At the ML-r²SCAN with HSE06 band edges level, TiSi2 on O-terminated diamond(001) (remark: this method failed a lab check) shows a Φ_Bn of 3.09 eV.
At the ML-r²SCAN with HSE06 band edges level, V2H on GaN(0001) (remark: this method failed a lab check) shows a Φ_Bn of 0.67 eV.
According to ML-r²SCAN with HSE06 band edges, a ruthenium dioxide contact on diamond (111) (remark: this method failed a lab check) has a Φ_Bn of 4.02 eV.
According to ML-r²SCAN with HSE06 band edges, a Ca5Si3 contact on gallium nitride (0001) (remark: this method failed a lab check) has a Φ_Bn of 0.67 eV.
At the ML-r²SCAN with HSE06 band edges level, ScNiGa2 on AlAs(110) (remark: this method failed a lab check) shows a Φ_Bn of 0.65 eV.
According to ML-r²SCAN with HSE06 band edges, HfN on N-terminated diamond(001) (remark: this method failed a lab check) has a Φ_Bn of 3.58 eV.
At the ML-r²SCAN with HSE06 band edges level, a Ta5B6 contact on 3C-SiC (110) (remark: this method failed a lab check) shows a Φ_Bn of 0.66 eV.
At the ML-r²SCAN with HSE06 band edges level, a TaRu contact on InAlP2 (001) (remark: this method failed a lab check) shows a Φ_Bn of 1.05 eV.
According to ML-r²SCAN with HSE06 band edges, a ScCo contact on aluminum nitride (000-1) (remark: this method failed a lab check) has a Φ_Bn of 1.74 eV.
According to ML-r²SCAN with HSE06 band edges, a CuAl contact on H-terminated diamond (110) (remark: this method failed a lab check) has a Φ_Bn of 4.91 eV.
According to ML-r²SCAN with HSE06 band edges, a palladium monotelluride contact on boron arsenide (110) (remark: this method failed a lab check) has a Φ_Bn of 1.51 eV.
According to ML-r²SCAN with HSE06 band edges, RhBi on CdS(0001) (remark: this method failed a lab check) has a Φ_Bn of 0.18 eV.
According to ML-r²SCAN with HSE06 band edges, ReSi on AlGaSb2(001) (remark: this method failed a lab check) has a Φ_Bn of 0.50 eV.
At the ML-r²SCAN with HSE06 band edges level, an osmium dioxide contact on F-terminated diamond (100) (remark: this method failed a lab check) shows a Φ_Bn of 2.10 eV.
At the ML-r²SCAN with HSE06 band edges level, a CaAu5 contact on 6H-SiC (0001) (remark: this method failed a lab check) shows a Φ_Bn of 1.31 eV.
According to ML-r²SCAN with HSE06 band edges, WB on InAlAs2(110) (remark: this method failed a lab check) has a Φ_Bn of 0.33 eV.